Machine-learning estimates

- NbIrB (space group Cmcm): ML-r²SCAN (remark: without LO-TO splitting) highest Γ-point phonon frequency 680 cm^-1
- Y6Sb5Pt (space group #71): ML-r²SCAN estimated bandgap 0.00 eV
- bilayer LiClO2: ML-r2SCAN+rVV10 (remark: this method failed a lab check) W_sep 0.285 J/m^2
- Mg2SiO4 (space group #62), Al on the Mg site: ML-DD-RSH-CAM (remark: further charges may be stable) ε(+/0) − E_v 8.39 eV
- InBiO2Te (space group #107): ML-HSE06 ε_∞ 9.3
- non-crystalline SiCaON (30 at.% Si, 12.2 at.% Ca, 28.9 at.% O and 28.9 at.% N): ML-r²SCAN (remark: a learned potential made the glass) zero-frequency dielectric constant 9.3
- Ge7H14CdN2O11P2 (space group P-1): ML-r2SCAN+rVV10 formation energy -1.00 eV atom⁻¹
- PtSi/diamond(111): ML-r²SCAN interface energy 3.20 J/m^2
- Ca3Pd7C2 (space group #166): ML-LDA formation energy -0.47 eV atom⁻¹
- glassy Te37Si31Se17Ge15: ML-r2SCAN+rVV10 (remark: a learned potential made the glass) Young's modulus of elasticity 23.6 GPa
- ZrNCl monolayer/TiN(100) interface: ML-r2SCAN+rVV10 rigid work of separation 0.80 J/m^2
- IrPt5Zn6 (space group #10): ML-r²SCAN plasma energy ħω_p 6.55 eV